Estimates for ideal, clean interfaces

We ran surrogate r2SCAN+rVV10 on a cubic Pt(110)/SiC(110) (F-43m) stack (remark: this method failed a lab check: work of separation) and found that its work of separation is 3.83 J/m². When P63/mmc TaS2(0001) on I4/mcm Hf2Si(101) is calculated with surrogate r2SCAN+rVV10, the work of separation is 2.16 J/m². We ran surrogate r2SCAN+rVV10 on a monoclinic TaON(100)/orthorhombic Ba2ZnBi2(010) stack and found that its work of separation is 1.03 J/m². When a rhombohedral Bi(0001)/cubic Ir2P(110) stack is calculated with surrogate r2SCAN+rVV10, the work of separation is 1.4 J/m². When a cubic AuZn(100)/rhombohedral HgIn(10-14) stack is calculated with surrogate r2SCAN+rVV10, the work of separation is 1.69 J/m². We ran surrogate r2SCAN+rVV10 on Pmmn Cu3Ge(001) on P4/mmm BaNb4O6(001) and found that its work of separation is 1.33 J/m². We ran surrogate r2SCAN+rVV10 on a rhombohedral CaSnO3(10-14)/cubic BaO(100) stack and found that its work of separation is 0.85 J/m². When P63/mmc NiSb(10-10) on P63/mmc Ti(10-11) is calculated with surrogate r2SCAN+rVV10, the work of separation is 3.2 J/m². We ran surrogate r2SCAN+rVV10 on the La(111)/ZrC(110) interface (remark: this method has passed no lab check, and failed one on pairs that react) and found that its work of separation is 3.43 J/m². When a hexagonal Ru2B3(10-11)/cubic Mg2Ge(110) stack is calculated with surrogate r2SCAN+rVV10 (remark: this method failed a lab check: work of separation), the work of separation is 2.52 J/m². When a monoclinic NbSb2(20-1)/hexagonal Ni3N(10-11) stack is calculated with surrogate r2SCAN+rVV10, the work of separation is 3.08 J/m². When a cubic NiSi2(111)/cubic Nb3Pt(111) stack is calculated with surrogate r2SCAN+rVV10, the work of separation is 4.26 J/m².